| Crystal | Space group | Case | Functional | Remark | Donor level (1+/0) above E_v [eV] |
|---|---|---|---|---|---|
| tetragonal BaSe3 | No. 113 | nitrogen substitutional on selenium (NSe) | ML-DFT-HSE06 | further charges may be stable | 0.29 |
| orthorhombic B2BaSe6 | No. 64 | fluorine substitutional on selenium (FSe) | ML-DD-RSH-CAM | further charges may be stable | 1.17 |
| monoclinic GeO6Te2 | No. 14 | iodine substitutional on tellurium (ITe) | ML-r2SCAN with HSE06 band edges | further charges may be stable | 2.67 |
| cubic K2O | No. 225 | vacant oxygen site (VO) | ML-r2SCAN with HSE06 band edges | further charges may be stable | 2.61 |